These calculated values have been blurred a little, so none is exact

crystal; space group; case; functional; remark; result
Si; -; tin-vacancy complex (Sn_Si–V_Si); approximate HSE06; -; binding energy (positive if they attract) (Fermi level at mid-gap) 1.23 eV
ZnSe; -; arsenic diffusing interstitially, singly negative; approximate r²SCAN; In r2SCAN, at the highest saddle, a mostly filled level lies 0.18 eV above the host's conduction edge, so with that method's gap the defect may not hold this charge there; migration barrier (in all three dimensions) 0.75 eV
zinc-blende InP; F-43m; Be on In's site next to Sn on In's site; approximate HSE06; -; binding energy (positive if they attract) (Be_In(-1) + Sn_In(+1) → Be_In–Sn_In(0)) 0.02 eV
2H-MoS2; -; rhenium atom occupying a molybdenum lattice site next to a selenium atom occupying a sulfur lattice site (Re_Mo–Se_S); approximate HSE06; -; transition level above valence band (0/-1) 1.75 eV